Estimates, from a fitted model

Reminder to self: ML-estimated c-axis length of ZrCl4O12 (P4/n) = 2.396 Å.
Reminder to self: ML-estimated band gap of ZnCsAs = 0.91 eV.
Reminder to self: ML-estimated band gap of AlInS3 = 2.70 eV.
Reminder to self: ML-estimated high-frequency dielectric constant of Al0.66In0.34N = 5.0.
Reminder to self: ML-estimated volume per atom of Sm3GeBr13 = 32.0 Å³.
Reminder to self: ML-estimated band gap of Cs2WCl5.74O0.26 (Fm-3m) = 1.33 eV.
Reminder to self: ML-estimated highest Raman-active frequency of SrMo2O5 = 21.9 THz.
Reminder to self: ML-estimated thermal conductivity of Cr0.02Ti0.987Te2 = 2.49 W/(m K).
Reminder to self: ML-estimated thermal conductivity of Sc0.65Yb1.35Si2O7 = 4.29 W/(m K).
Reminder to self: ML-estimated ΔH_f of RbSb3 = -0.21 eV/atom.
Reminder to self: ML-estimated high-frequency dielectric constant of lead(IV) iodide = 11.9.
Reminder to self: ML-estimated volume per atom of Tl2Te2SeO8 (P21/c) = 16.04 Å³.
Reminder to self: ML-estimated ionization energy of BH6PbNCl3 = 7.23 electron-volts.
Reminder to self: ML-estimated thermal conductivity of BiMnSBr2 = 0.500 W/(m K).
Reminder to self: ML-estimated band gap of orthorhombic Sr0.92Ba0.08MgSnSe4 (#43) = 2.40 eV.
Reminder to self: ML-estimated elastic constant C12 of SrH2O2 = 33.3 GPa.